Rough figures, taken from calculations and perturbed at random

[approximate HSE06] monoclinic HfO2 in P21/c, C_O-Ca_Hf complex (remark: the host may rearrange around C_O–Ca_Hf(+1)): (+1/0) level measured from the valence band maximum = 3.23 eV
[approximate HSE06] Hf0.5Zr0.5O2 in hafnia's polar orthorhombic form, with Hf and Zr in alternate (001) planes, Si at a Hf site beside Ga replacing a Hf atom (remark: the host may rearrange around Ga_Hf–Si_Hf(+1)): thermodynamic charge transition level (+1/0) from the valence band = 0.47 eV